# Output of a DFT surrogate for known or invented materials

the cubic RbAu (110)/cubic RbI (110) heterojunction, fit 2 was studied in ML-r2SCAN+rVV10 with HSE06 band edges, where its valence offset (film less substrate) equals 2.7 eV.
P-43m Cu3VSe4(110) on P-3m1 SnS2(0001) was studied in ML-r2SCAN+rVV10 with HSE06 band edges, where its valence offset (film less substrate) equals 1.8 eV.
the cubic LiCl (100)/orthorhombic Na2PtO2 (001) heterojunction was studied in ML-r2SCAN+rVV10 with HSE06 band edges, where its valence offset (film less substrate) equals -3.3 eV.
Within ML-r2SCAN+rVV10 with HSE06 band edges, R-3m Ba3V2O8(01-15) on P-3m1 Ag2BaS2(0001) is found to have a valence offset (film less substrate) of -2.4 eV.